Crystal & Space group & Case & Theory & Result \\
\hline
K2Zr(IO3)6 & R-3, #148 & - & ML-r²SCAN & total infrared intensity 21963 km/mol \\
Rb2ThBr2Cl4 & I4/mmm & - & ML-r2SCAN+rVV10 shifted to the HSE06 gap & birefringence at long wavelengths 0.0252 \\
C28H46Ni & P-1, #2 & - & ML-r²SCAN & hole polaron binding 143 meV \\
BrNpTe & P4/nmm & - & ML-r2SCAN+rVV10 & elastic constant (C13) 25 GPa \\
Na2PtCl4 & Cm, #8 & at 300 kelvin & ML-r2SCAN+rVV10 & frequency below which heat is carried (90%) 77 cm-1 \\
Hf3Ti2N & P-3m1 & - & ML-r²SCAN & sunlight absorbed by an opaque piece 45.2 % \\
Pn-3m SiC2N4(110) on Fd-3m MgSc2S4(100) & - & - & ML-r2SCAN+rVV10 & shortest distance across 1.98 Å \\
Co3Pd5 & P-62m, #189 & - & ML-r²SCAN & resistivity times mean free path along worst axis 13.0 ×10⁻¹⁶ Ω m² \\
NaRb2Br8 & P-1, #2 & - & ML-r2SCAN+U+rVV10 & electron density of states mass 6.9 m_e \\
FeCoAl3 & P4mm, #99 & - & ML-r²SCAN & states at Fermi level with spin-orbit coupling 0.217 per eV per atom \\
GePd3Au2 & P6/mmm, #191 & - & ML-r²SCAN & states at Fermi level 0.345 per eV per atom \\
Zr6PdSi2 & P-62m, #189 & - & ML-r²SCAN & elastic constant (C12) 89 GPa \\
BeZn3S4 & P-43m, #215 & - & ML-r²SCAN & largest thickness coupling k2 0.05 % \\
TaIrP & P-62m, #189 & - & ML-r²SCAN & interband ε2 (0.5 eV) 55 \\
Sc3OsCu2 & P-3m1, #164 & - & ML-r²SCAN & states at the Fermi level 0.616 per eV per atom \\
CdAu2F8 & P21/c & at 300 K & ML-r²SCAN & frequency below which heat is carried (90%) 106 cm-1 \\